Formula	Space group	Theory	Remark	Predicted E<sub>gap</sub> [eV]
Ba4Sr6In5Ru5O30	Pc	ML-HSE06	-	2.09
hexagonal ScHCl<sub>2</sub>	P6<sub>3</sub>/mmc, no. 194	ML-HSE06	-	4.23
Mg2InO2(BO3)	Pbam	ML-HSE06	-	4.86
orthorhombic Na<sub>5</sub>PS<sub>4</sub>F<sub>2</sub>	Amm2, no. 38	ML-HSE06	-	3.71
SnSe5	P-3m1	ML-HSE06	-	0.39
Cs2Pb3I8	C2/m	ML-HSE06	-	3.50
tetragonal WRb<sub>2</sub>ClO<sub>2</sub>F<sub>3</sub>	I-4, no. 82	ML-HSE06	-	5.56
cubic CuPa	Fm-3m, no. 225	ML-HSE06	-	0.00
cubic MnCa<sub>6</sub>O<sub>8</sub>	Fm-3m, no. 225	ML-HSE06	-	3.86
tetragonal CaLiSb	I4<sub>1</sub>/amd, no. 141	ML-DD-r2SCANH with spin-orbit coupling	-	1.14
cubic Zr<sub>4</sub>HoNd<sub>3</sub>O<sub>14</sub>	Im-3m, no. 229	ML-HSE06	4f levels left out	4.61
monoclinic zirconium pyroarsenate	P2<sub>1</sub>, no. 4	ML-HSE06	-	6.10